A fitted model's guesses for materials that may not exist (not first-principles results)

AlWO4 (P2/c)
functional: ML-r2SCAN
enthalpy of formation: -2.63 eV per atom

Mo6MnIr (Pm-3)
functional: ML-r2SCAN
enthalpy of formation: -0.04 eV per atom

Y3MgSn12 (P4/mmm)
functional: ML-r2SCAN
enthalpy of formation: -0.29 eV per atom

Pt30H22N2O2W4 (P-1)
functional: ML-r2SCAN+rVV10
enthalpy of formation: -0.12 eV per atom

Zr2PdCu (Amm2)
functional: ML-r2SCAN
enthalpy of formation: -0.39 eV per atom

Zr2RuO6 (P-421m)
functional: ML-r2SCAN+U
enthalpy of formation: -2.87 eV per atom

ZrFe5In7 (Imm2)
functional: ML-r2SCAN
enthalpy of formation: 0.00 eV per atom

BaRu(CrSe4)2 (C2/m)
functional: ML-HSE06
enthalpy of formation: -0.80 eV per atom

Nb2Cu5As6O24 (P-1)
functional: ML-r2SCAN
enthalpy of formation: -1.45 eV per atom

CaNp(PO4)2 (C2)
functional: ML-r2SCAN
enthalpy of formation: -3.05 eV per atom

Cs6K3AuO (Immm)
functional: ML-r2SCAN
enthalpy of formation: -0.32 eV per atom

Nb4Ag2TeSe7 (Pmc21)
functional: ML-r2SCAN+rVV10
enthalpy of formation: -0.77 eV per atom

SmY2Pu2CrAu9 (Cmcm)
functional: ML-r2SCAN
enthalpy of formation: -0.75 eV per atom

Mg2HgTe2Se (P3m1)
functional: ML-r2SCAN+rVV10
enthalpy of formation: -0.82 eV per atom

SiIr2O5 (Cc)
functional: ML-HSEsol
enthalpy of formation: -1.45 eV per atom

ScZrPdIn (P4mm)
functional: ML-r2SCAN
enthalpy of formation: -0.61 eV per atom